| Compound | Space group | Theory | Bulk resistivity at room temperature [μΩ·cm] |
|---|---|---|---|
| Sr₃In₃Ga₃Ni₆Rh₂ | P6₃/mmc, hexagonal | ML-PBEsol + SOC | 33.0 |
| UNbP | Pnma, orthorhombic | ML-r2SCAN meta-GGA | 79 |
| Sc₁₀V₆Co₃Au₃C₁₂ | P1, triclinic | ML-r2SCAN meta-GGA | 104 |
| SrCuY₃ | I4mm, tetragonal | ML-r2SCAN meta-GGA | 92 |